Properties predicted by machine learning for possibly hypothetical materials (not calculations).

β-Al$_{1.25}$In$_{0.25}$Ga$_{0.5}$O$_3$/β-Ga$_{1.75}$In$_{0.25}$O$_3$ heterojunction, strained to β-Al$_{0.25}$Ga$_{1.75}$O$_3$ ($\bar{2}$01) by an ML model of a dielectric-dependent hybrid + SOC (remark: this method failed a lab check) → conduction band offset ΔE$_c$ (positive if lower in the first layer) -0.81 eV
largely disordered Mo$_3$Ca/a-ZrO$_2$ stack, with 7 O/nm² at the interface by ML-r2SCAN (remark: a learned potential made the glass; this method failed a lab check) → EWF 3.55 eV
Ru(10$\bar{1}$0)/1L-ZrS$_3$ contact by ML-r²SCAN+rVV10 with HSE06 band edges (remark: this method failed a lab check) → barrier height Φ$_{Bn}$ 0.17 eV
stack with a mixed oxide of sodium (50%) and gadolinium (50%) between amorphous SiO$_2$ and amorphous HfO$_2$ by ML-r2SCAN (remark: a learned potential made the glass; this method failed a lab check; the HfO2 is largely crystalline) → ΔV$_{th}$ -1.102 V
Cl6 K1 Na2 Y1 (space group #148) by ML-r²SCAN+rVV10 → predicted bandgap energy 5.92 eV
Li3 Ni3 Pb1 Te7 (space group #146) by ML-r2SCAN → predicted bandgap energy 0.00 eV
Ba1 Pt8 Sc2 Sn1 Y2 (space group #6) by ML-r2SCAN → bare plasma frequency ω$_{pl}$ 3.00 eV
Cu2MnSbS4 (space group I-42m) by ML-HSE06 → predicted bandgap energy 0.00 eV